# ML estimates for materials that may not exist

Crystal	Space group	Method	Maximum plasma frequency [eV]
Ni2In2Ge	P4/mbm	ML-r2SCAN	5.83
Sr2Cu4GaSn3	P-4m2	ML-r2SCAN	5.77
SrNi6Sc4	P-6m2	ML-r2SCAN	3.27
Sc4ZrMn5	P4/mmm	ML-r2SCAN	4.08
TiMnV6Cu4	P42/m	ML-r2SCAN	2.62
Co2Pd5Pt5	C2/m	ML-r2SCAN	5.04
Y4PdS2	Cmcm	ML-r2SCAN	3.31
Ca2MnPd3Pt4	P-4m2	ML-r2SCAN	3.57
Sc2TaCr4AsWN	P2/m	ML-r2SCAN	2.52
Ba3La3CuNi	P-3m1	ML-r2SCAN	2.31
Ti2Ga2Pd4Pb	Cm	ML-r2SCAN	2.96
Ru2CuAuC	P4/mmm	ML-r2SCAN	5.06
Sc2Ru	C2/m	ML-r2SCAN+rVV10	2.85
Ca3Mg4	R-3	ML-r2SCAN	4.14
Na3Mn3Fe7Ni29S36	Cmm2	ML-r2SCAN+rVV10	1.57
Nb3SbS6	R-3m	ML-r2SCAN+rVV10	3.17
Mn6Ni3Mo3Ir2W2	R3m	ML-r2SCAN	2.36
TaNi3Zn2	P4/mmm	ML-r2SCAN	5.46
Ni3Ga2Al2	Immm	ML-r2SCAN	6.34
Ge2Au2C	R-3m	ML-r2SCAN	6.30
La2Sn3Ag2	C2/m	ML-r2SCAN	3.47
ZrNb6In	R-3m	ML-r2SCAN+rVV10	4.27
Sc2TiSn3	Cmmm	ML-r2SCAN	3.60
La2IrRuGa	P4/mmm	ML-r2SCAN	4.28
V2Os5Si	Pbam	ML-r2SCAN	3.27
Mg3Ag4Ga	I4/mmm	ML-r2SCAN	7.40
Y3Ga8Sb2Ir9Au5	I4/mmm	ML-r2SCAN	4.17
Nb7Cr7Ni19As17	Cmmm	ML-r2SCAN	1.82
MoCrPdRh	Pmmm	ML-r2SCAN	5.59
VHf6Cu	P4/mmm	ML-r2SCAN	2.69
La8PdIn2	Immm	ML-r2SCAN	2.59
NbGeAs	Pnma	ML-r2SCAN	2.04